Within ML-r2SCAN meta-GGA, the (211) surface of Cd3BeSe4 (P-43m) (from the bulk band edges) is found to have an ionization energy of 6.13 eV. Within ML-r²SCAN+U, Sr2CoO3F (1 0 0) (P4/nmm, #129) (from the bulk band edges) is found to have an ionization energy of 4.08 eV. Within ML-r2SCAN meta-GGA, the (010) surface of YVPt2Sn2 (Pmn21) (from the bulk band edges) is found to have an ionization energy of 4.01 eV. Within ML-HSE06 hybrid DFT, ScAlCS (11-20) (P6_3mc, #186) (from the bulk band edges) is found to have an ionization energy of 4.89 eV.